Machine-learning estimates, not calculations

Within estimated HSE06, the 1NN complex of the Al interstitial with the Zn_Al substitutional defect in sapphire (Al2O3) is found to have a defect-pair binding energy for Zn_Al(-1) + Al_i(+1) → Zn_Al–Al_i(0) of 1.19 eV. The As_O-V_O pair in monoclinic HfO2 was studied in ML-predicted HSE06, where its binding energy (positive if they attract) (Fermi level at the conduction band's bottom) equals 0.64 eV. Zn occupying one Ga site next to La at a site normally held by Ga in wurtzite GaN [P63mc] was studied in ML-predicted HSE06, where its Fermi-level-dependent binding energy at mid-gap equals 0.1 eV.